Throughout this document, values are a machine-learned model's estimates of what the named functional would produce, not calculations or measurements. Some random noise has been added.

Surrogate HSE06 | wurtzite BeO containing Cr substituting for Be and substitutional Ta on the Be site as nearest neighbours | binding energy (separated minus paired, all defects neutral) | 1.66 eV
Estimated work of separation (relaxed, with the impurity staying on whichever surface gives the lower energy) for a layer of Na(110) on a substrate of TiSi2(001) (C54 structure) with Mn impurities at 1.0e15 cm⁻² sandwiched between them (remark: this method has passed no lab check, and failed one on pairs that react) (surrogate r2SCAN+rVV10): 1.5 J/m².
The value we adopt for the surrogate HSE06 binding energy of Y occupying one In site as a nearest neighbour of vanadium at an interstitial site in InP (remark: all defects neutral) is 0.8 eV.
For the work of separation of an interface holding an amount of F equivalent to 0.62 ML between Ni(111) and Ta-ended TaN(0001) (tungsten carbide structure) (remark: this method has passed no lab check, and failed one on pairs that react), surrogate r2SCAN+rVV10 yields about 0.6 J/m2.
The value we adopt for the surrogate HSE06 binding energy of a single Sb atom replacing Ge paired with an interstitial Na atom at nearest-neighbour distance in quartz-type GeO2 (remark: all defects neutral) is 1.1 eV.
When the Sc_In substitutional defect as a nearest neighbour of Ni occupying one In site in bixbyite In2O3 is treated with surrogate HSE06, the defect binding energy (pair and separate parts all uncharged, positive means bound) is about -0.21 eV.
Question: For a vacancy with two Be and one Te on neighbouring lattice sites in germanium, what is the total binding energy (fully separated minus clustered, neutral charge states throughout) in surrogate HSE06? Answer: about 3.8 eV.
In the surrogate r2SCAN description of Bi substituting for Si at the Si(001) face beneath a layer of amorphous Hf0.5Zr0.5O1.45N0.36 (remark: an idealized interface; a learned potential made the glass), the bulk-to-interface segregation energy is about -1.08 eV.
The surrogate r2SCAN result for the interfacial work of separation (both surfaces relaxed, impurity retained by the one that binds it more strongly) of the Cu(001)/TaN-ended Ta2N(-12-11) (ε-Fe2N structure) interface after the addition of Mn impurities at 3.9e14 cm⁻² (remark: not checked against measurements) is 3.2 J/m².
